Estimates from a network trained on simulations for known or invented materials

Cu host with Au solute at T = 700 K
functional: ML-DFT (r2SCAN)
ΔG_seg (bulk → GB): -0.32 eV

tetragonal Ca2LaGa4Co3Cu8 in I4/m
functional: ML-DFT (r2SCAN)
heat of formation: -0.19 eV atom⁻¹

cubic LiNbFeGe in F-43m, (110) surface plane, from the bulk band edges
functional: ML-DFT (r2SCAN)
ionization potential (IP): 3.55 eV

amorphous Ti51Hf37Y12 oxide
functional: ML-DFT (r2SCAN)
remark: a learned potential made the glass
static relative permittivity εr: 23.8

rhombohedral Rh3InPbS2 in R-3m, (0001) surface plane
functional: ML-r2SCAN+rVV10
work function: 4.75 eV

rhombohedral Zr4C2Al in R-3m
functional: ML-r2SCAN+rVV10
estimated E_gap: 0.00 eV

Mg7Ge7Bi2O24 in R32, (0001) surface
functional: ML-DFT (r2SCAN)
surface formation energy: 0.97 J/m^2

a-Si–Hf–Y–Zr–O–N (12.7 at.% Si, 12.7 at.% Hf, 9.1 at.% Y, 5.2 at.% Zr, 30.7 at.% O and 29.5 at.% N)
functional: ML-DFT (r2SCAN)
remark: a learned potential made the glass
static relative permittivity εr: 18.3

Os(0001) deposited on LiBr(100)
functional: ML-r2SCAN+rVV10 with HSE06 band edges
remark: this method failed a lab check
n-type SBH: 2.96 eV

junction between Hg0.375Cd0.625S0.3125Te0.6875 and CdxMg1−xTe (x = 0.4375), strained to CdTe (001)
functional: ML-HSE06 + spin-orbit coupling
remark: this method failed a lab check
conduction-band edge of Cd0.4375Mg0.5625Te above that of Hg0.375Cd0.625S0.3125Te0.6875: 1.25 eV

tetragonal Ca5Pd2Sn in I4/mcm, (103) surface plane
functional: ML-DFT (r2SCAN)
r2SCAN Ead(CO): -1.38 eV

Ca18Ga2Ru6O in C2/m
functional: ML-DFT (r2SCAN)
shear modulus: 17.4 GPa

Au(001)–Y2SiO5(001) (X2 oxyorthosilicate structure) interface
functional: ML-r2SCAN+rVV10 with HSE06 band edges
n-type SBH: 4.09 eV

Ti3Al(0001) on BaO(100)
functional: ML-r2SCAN+rVV10
remark: this method failed a lab check
work of separation (WoS): 1.60 J/m^2

cubic magnesium polonide in F-43m, (110) surface plane
functional: ML-RPBE
RPBE adsorption energy of CO: -0.26 eV

Al3SiO6 in Cmc21
functional: ML-DFT (r2SCAN)
heat of formation: -3.00 eV atom⁻¹

amorphous SiO2–HfO2 dielectric stack incorporating a layer of Tb–Tc–O with cation fractions of 75% Tb and 25% Tc
functional: ML-DFT (r2SCAN)
remark: a learned potential made the glass; this method failed a lab check; the HfO2 is largely crystalline
threshold voltage shift: -0.350 V

triclinic Tl2Bi2(SeO3)3Br2 in P-1
functional: ML-hybrid DFT (HSE06)
electronic part of the relative permittivity (εel): 4.27

KMg2ScO4 in P2/m
functional: ML-r2SCAN+rVV10
heat of formation: -3.01 eV atom⁻¹

cubic Ca6Ti7O16 in I-43d, neutral O vacancy defect, oxygen chemical potential at its upper limit
functional: ML-DFT (r2SCAN)
defect formation enthalpy ΔHf: 6.22 eV

tetragonal Hf3FeRu4 in P4/mmm
functional: ML-DFT (r2SCAN)
bare plasma frequency ωpl: 4.17 eV

monoclinic CaCs2CuF6 in P21/c, (100) surface plane, from the bulk band edges
functional: ML-hybrid DFT (HSE06)
ionization potential (IP): 6.72 eV

Pd(001) on SrO-ended SrTiO3(001) (cubic perovskite structure)
functional: ML-r2SCAN+rVV10 with HSE06 band edges
n-type SBH: 1.50 eV

TaSb2(20-1) deposited on NaBr(100)
functional: ML-r2SCAN+rVV10 with HSE06 band edges
remark: this method failed a lab check
n-type SBH: 3.23 eV